Calculated results with some random noise added

When Be on the Al site next to Y at an Al site in wurtzite AlN is calculated with approximate HSE06, the binding energy (positive if they attract) (Fermi level at the conduction band's bottom) is 0.08 eV.